Crystal & Space group & System & Functional & Result \\
\hline
Mg3WP4 & Pca21 & - & ML-r2SCAN+rVV10 & isotopically pure average lattice thermal conductivity at 300 K (r2SCAN, BTE) 6 W m⁻¹ K⁻¹ \\
B3AlN4 & Pm & - & ML-r2SCAN+rVV10 & isotopically pure average lattice thermal conductivity at 300 K (r2SCAN, BTE) 158 W m⁻¹ K⁻¹ \\
HfTe2S8 & C2/c & - & ML-r2SCAN+rVV10 & isotopically pure average lattice thermal conductivity at 300 K (r2SCAN, BTE) 1.2 W m⁻¹ K⁻¹ \\
Na11Zr4Np2F35 & I4cm & T/K = 300 & ML-r²SCAN & lattice contribution to thermal conductivity in the isotopically pure limit 1.0 W m⁻¹ K⁻¹ \\
BaCa2Sb2 & P4bm & T/K = 300 & ML-r2SCAN+rVV10 & lattice contribution to thermal conductivity in the isotopically pure limit 1.9 W m⁻¹ K⁻¹ \\
Li2GeSe3 & Cc & - & ML-r2SCAN+rVV10 & isotopically pure average lattice thermal conductivity at 300 K (r2SCAN, BTE) 3.0 W m⁻¹ K⁻¹ \\
LiTaAg2S4 & P-43m & temperature: 300 & ML-r2SCAN+rVV10 & isotopically pure average lattice thermal conductivity at 300 K (r2SCAN, BTE) 1.9 W m⁻¹ K⁻¹ \\
La5Bi2Sb3Pd3Au2 & C2 & at 300 K & ML-r²SCAN & lattice contribution to thermal conductivity in the isotopically pure limit 1.4 W m⁻¹ K⁻¹ \\
CsLaSiO4 & P212121 & temperature: 300 & ML-r²SCAN & isotopically pure average lattice thermal conductivity at 300 K (r2SCAN, BTE) 1.5 W m⁻¹ K⁻¹ \\
CsLuPdO3 & C2/m & T/K = 300 & ML-r²SCAN & lattice contribution to thermal conductivity in the isotopically pure limit 3 W m⁻¹ K⁻¹ \\
Fe4As3P3S18 & C2/m & T/K = 300 & ML-r2SCAN+rVV10 & lattice contribution to thermal conductivity in the isotopically pure limit 1.7 W m⁻¹ K⁻¹ \\
AuPS2 & Cm & T/K = 300 & ML-r2SCAN+rVV10 & lattice contribution to thermal conductivity in the isotopically pure limit 13 W m⁻¹ K⁻¹ \\
MgCrO4 & P3 & T/K = 300 & ML-r²SCAN & lattice contribution to thermal conductivity in the isotopically pure limit 1.8 W m⁻¹ K⁻¹ \\
Ca2In2S5 & P-3m1 & - & ML-r2SCAN+rVV10 & isotopically pure average lattice thermal conductivity at 300 K (r2SCAN, BTE) 8 W m⁻¹ K⁻¹ \\
CaAs2Se4 & P21/c & - & ML-r²SCAN & isotopically pure average lattice thermal conductivity at 300 K (r2SCAN, BTE) 0.9 W m⁻¹ K⁻¹ \\
Sr2ScGaO5 & P312 & T/K = 300 & ML-r²SCAN & lattice contribution to thermal conductivity in the isotopically pure limit 4 W m⁻¹ K⁻¹ \\
NiGaAlS4 & Imma & - & ML-r2SCAN+rVV10 & isotopically pure average lattice thermal conductivity at 300 K (r2SCAN, BTE) 13 W m⁻¹ K⁻¹ \\
YInTeO6 & P-31c & T/K = 300 & ML-r²SCAN & lattice contribution to thermal conductivity in the isotopically pure limit 9 W m⁻¹ K⁻¹ \\
Cd4BeS5 & P21/m & - & ML-r2SCAN+rVV10 & isotopically pure average lattice thermal conductivity at 300 K (r2SCAN, BTE) 4 W m⁻¹ K⁻¹ \\
K3Cu3Sb2 & R-3m & T/K = 300 & ML-r²SCAN & lattice contribution to thermal conductivity in the isotopically pure limit 0.7 W m⁻¹ K⁻¹ \\
NaPdRhO6 & P312 & T/K = 300 & ML-r²SCAN & lattice contribution to thermal conductivity in the isotopically pure limit 8 W m⁻¹ K⁻¹ \\
CdZnS2 & R3m & - & ML-r²SCAN & isotopically pure average lattice thermal conductivity at 300 K (r2SCAN, BTE) 11 W m⁻¹ K⁻¹ \\
Ac2PdSiO6 & P21/c & T/K = 300 & ML-r²SCAN & lattice contribution to thermal conductivity in the isotopically pure limit 3.2 W m⁻¹ K⁻¹ \\
Bi2Sn6Se9 & Cmcm & - & ML-r2SCAN+rVV10 & isotopically pure average lattice thermal conductivity at 300 K (r2SCAN, BTE) 0.8 W m⁻¹ K⁻¹ \\
Dy3Au3As4 & I-43d & T/K = 300 & ML-r²SCAN & lattice contribution to thermal conductivity in the isotopically pure limit 1.1 W m⁻¹ K⁻¹ \\
Sn2HgGe2Au4S11 & Pna21 & temperature: 300 & ML-r²SCAN & isotopically pure average lattice thermal conductivity at 300 K (r2SCAN, BTE) 0.4 W m⁻¹ K⁻¹ \\
Ba8V7O22 & R-3m & T/K = 300 & ML-r2SCAN+U & lattice contribution to thermal conductivity in the isotopically pure limit 1.2 W m⁻¹ K⁻¹ \\
Al2Ga3O6N & Imm2 & - & ML-r²SCAN & isotopically pure average lattice thermal conductivity at 300 K (r2SCAN, BTE) 37 W m⁻¹ K⁻¹ \\
SrNiOSe & P4/nmm & T/K = 300 & ML-r²SCAN & lattice contribution to thermal conductivity in the isotopically pure limit 4 W m⁻¹ K⁻¹ \\
Ag2InScSe4 & I-4 & - & ML-r2SCAN+rVV10 & isotopically pure average lattice thermal conductivity at 300 K (r2SCAN, BTE) 0.5 W m⁻¹ K⁻¹ \\
Ba2Zr6BCl17 & I4/m & at 300 K & ML-r2SCAN+rVV10 & lattice contribution to thermal conductivity in the isotopically pure limit 0.7 W m⁻¹ K⁻¹ \\
Si4Ag2SnP6 & C2/c & T/K = 300 & ML-r²SCAN & lattice contribution to thermal conductivity in the isotopically pure limit 1.3 W m⁻¹ K⁻¹ \\